Estimates, from a fitted model

For each compound: ML-estimated E_g [eV]; ML-estimated bulk modulus [GPa]; ML-estimated heat conductivity [W/m·K]
MnSr₂Te₃, 2.03, 36.3, 1.5
AlSb₀.₀₄N₀.₉₆, 4.69, 198, 35
MgPbSe₀.₁₅O₂.₈₅, 3.03, 100, 2.2
Al₂SiSe, 1.80, 67, 13
ZnGdKS₃ (Cmcm, No. 63), 3.57, 36.1, 1.5
PdFO, 1.11, 122, 7.5
K₄Re₁.₇I₀.₃OCl₁₀, 1.39, 15.8, 0.61
MgAg2(PS3)2, 2.72, 36.4, 0.8
HgTm₆Ba₄GeSe₁₆, 2.02, 49.2, 0.69
BaCe2CoO5 (I4/mcm), 2.25, 111, 1.9
Cd₄BeSe₅, 2.15, 59, 2.3
Zn0.43Hg0.57Se, 0.71, 56, 1.0
Ga₀.₉₃Sb₁.₀₇Te₀.₀₆, 0.69, 56, 8
Na2IrTe3O12, 1.83, 83, 3.4
Na₀.₁₅Li₀.₈₅F, 12.09, 62, 6.2
Ga₁.₂Sb₀.₈Se₀.₃, 0.77, 57, 9
Hf₃K₄S₁₄, 2.61, 29.2, 1.8
Zn₀.₈₆Hg₀.₁₄S, 2.66, 74, 2.4
Se₀.₄₄S₀.₅₆, 2.20, 9.9, 1.6
KRu₃.₆Re₀.₄O₈, 0.30, 153, 3.5
W₀.₉₂S₀.₀₈O₂, 1.31, 212, 9
Na0.9K0.1AsSe2, 1.88, 19.7, 0.9
Sn₂Ag₃Zn₃Tb₃Se₁₁, 1.37, 52, 0.51
Ba₃B₁.₈Sb₀.₂S₆, 2.96, 34.1, 0.9